At the ML-DFT-r2SCAN level, GdSn4Se4 (space group C2/m) shows an absorption cross section per unit volume of a small sphere in water from 400 to 700 nm of 11.5 μm²/μm³.

According to ML-r2SCAN+U shifted to the HSE06 gap, MgCdV₄O₁₂ (space group P1) has a Δn(λ → ∞) of 0.119.

At the ML-DFT-r2SCAN level, Sm6Tl10Zn2Mo3Pd (space group Fmmm) (remark: 4f moments left out) shows a magnetisation μ_0M of 0.008 T.

At the ML-r2SCAN+U shifted to the HSE06 gap level, Pb₂Rh(CO₃)F₅ (space group P2₁/c) shows a Δn(λ → ∞) of 0.115.

At the ML-DFT-r2SCAN level, Hf₃V₃Ga₂₉ (space group P1̄) shows a C33 of 169 GPa.

According to ML-r2SCAN+rVV10 with HSE06 band edges, a Nb(110) (Im3̄m)/As₂Te₃(100) (C2/m) stack (remark: this method failed a lab check) has a hole barrier height of 0.43 eV.

According to ML-DFT-r2SCAN, the (100) facet of BaGa₄Sb₂O₁₂ (space group I4/m) has a predicted E_g(surface) of 1.94 eV.

According to ML-DFT-HSE06, SrCa₂Pb₄S₇ (space group Pmm2) has an electronic zero-frequency reflectivity R(0) of 0.228.

According to ML-r2SCAN+rVV10, SnRbAs₂ (space group Cmcm) has a Debye velocity of 1.84 km/s.

According to ML-r2SCAN+rVV10, Ti₂Ge₁₄Mo₇SeS₄₅ (space group R3̄m) has a lattice vibrational free energy at 100 K of 41.6 meV/atom.

According to ML-DFT-r2SCAN, Nb24AlGa9Fe2Ir2 (space group P-4m2) has a transverse contraction ratio of 0.301.

At the ML-DFT-r2SCAN level, NbIn₁₂Zn₃ (space group I4/mcm) shows a daylight transmittance of a 10 nm film of 11.9 %.

At the ML-DFT-r2SCAN level, AlTa3As4 (space group Pm-3m) shows a Debye temperature θ_D of 304 K.

According to ML-DFT-r2SCAN, Sc₄Al₃Cu₄BS₁₆ (space group P1̄) has a hole density-of-states effective mass of 3.77 m0.

At the ML-r2SCAN + spin-orbit coupling level, RbAg₂FeF₆ (space group R3̄) shows an α (VB spin splitting) of 0.0000 eV Å.

At the ML-r2SCAN+U level, Li₉Fe₁₀O₂₀ (space group P1̄) shows a magnetisation μ_0M of 0.132 T.

At the ML-r2SCAN+U level, NiInF5 (space group C2/c) shows a C13 of 76 GPa.

At the ML-r2SCAN+rVV10 level, amorphous Si₇₉Fe₂₁ (mass density 2.487 g cm⁻³) (remark: a learned potential made the glass) shows a mean nearest-neighbour bond distance of 2.233 Å.

At the ML-DFT-r2SCAN level, LaSc3Ag2 (space group P4/mmm) shows a Young's modulus E of 77 GPa.

At the ML-r2SCAN and r2SCAN+rVV10 level, Sr₃BeO₄ (space group Pbcm) shows a highest polar LO phonon frequency of 939 cm^-1.

At the ML-r2SCAN+rVV10 level, PrVAs₂Se₆ (space group P1) shows an energy of the next same-spin conduction band above the lowest conduction band of 0.35 eV.

According to ML-DFT-r2SCAN, YZn₁₀Al₂ (space group Pnma) has an opaque-surface solar absorptance α_sol of 30.8 %.

At the ML-DFT-r2SCAN level, La₄Rh₂Ga₃ (space group C2/m) shows an imaginary permittivity ε″ at 633 nm of 19.1.

At the ML-DFT-r2SCAN level, Al₂₁Ga₇Co₃₂ (space group F4̄3c) shows a real part of the dielectric constant at a wavelength of 633 nm of -0.6.